Machine-learning estimates, not calculations

Crystal  Theory  Ideal work of separation [J m⁻²]
P4/mmm CoPt(100) on Cmcm YGe(010)  ML-r2SCAN+rVV10  3.52